Estimated by a model fitted to DFT

Ti3AlC2(0001) on top of LaCuO3(11-20) by surrogate r2SCAN+rVV10 → ideal work of separation 7 J/m²